{"compound": "Zr(0001)–ML SnSe interface", "method": "ML-r²SCAN+rVV10 with HSE06 band edges", "remark": "this method failed a lab check", "n-type SBH [eV]": 0.84}
{"compound": "amorphous Ti₀.₆C₀.₄ (2.208 g/cc)", "method": "ML-r²SCAN+rVV10", "remark": "a learned potential made the glass", "formation energy [eV atom⁻¹]": -0.42}
{"compound": "tetragonal CaVNiP₂", "space_group": "I4̄m2, no. 119", "system": "neutral vacant P site, P-rich limit", "method": "ML-r2SCAN", "E_f [eV]": 3.27}
{"compound": "Sc2Si2O7", "space_group": "C2/m", "system": "interstitial H", "method": "an ML model of the study of a defect (r²SCAN, against HSE06's band edges, with one trapped carrier's self-interaction removed)", "remark": "further charges may be stable", "defect formation energy E_f (EF at midgap, most favorable chemical potentials) [eV]": 1.02}
{"compound": "amorphous Sb₃₇Se₃₅As₂₁Ga₇", "method": "ML-r²SCAN+D3", "remark": "a learned potential made the glass", "estimated bandgap energy with band tails omitted [eV]": 1.21}
{"compound": "In0.1875Al0.1875Ga0.625N/In0.1875Al0.3125Ga0.5N on In0.3125Al0.25Ga0.4375N(10−10)", "method": "ML-HSE06 + SOC", "remark": "this method failed a lab check", "Ev(In₀.₁₈₇₅Al₀.₁₈₇₅Ga₀.₆₂₅N) - Ev(In₀.₁₈₇₅Al₀.₃₁₂₅Ga₀.₅N) [eV]": 0.06}
{"compound": "amorphous GeO₂-ZnO-WO₃-Al₂O₃ (39 mol% ZnO, 13.3 mol% WO₃ and 2.6 mol% Al₂O₃, balance GeO₂)", "method": "ML-r²SCAN+rVV10", "remark": "a learned potential made the glass", "modulus of elasticity [GPa]": 67}
{"compound": "orthorhombic KNaLiP₇", "space_group": "Pbca, no. 61", "method": "ML-r2SCAN", "K0 [GPa]": 19.5}
{"compound": "In5As4P", "space_group": "P-4m2", "method": "ML-r²SCAN+rVV10", "remark": "without LO-TO splitting", "top zone-centre optical mode [cm⁻¹]": 296}
{"compound": "tetragonal Li₂MgO₂", "space_group": "P4₂/nmc, no. 137", "method": "ML-HSE06", "optical permittivity ε_opt": 2.69}
{"compound": "monoclinic Th₂WO₄(AsO₄)₂", "space_group": "C2/c, no. 15", "method": "ML-r2SCAN", "K0 [GPa]": 73}
{"compound": "triclinic C₂₀H₂₂Br₂I₂Ta₈O₄S₂", "space_group": "P1̄, no. 2", "method": "ML-HSE06", "estimated band gap [eV]": 1.75}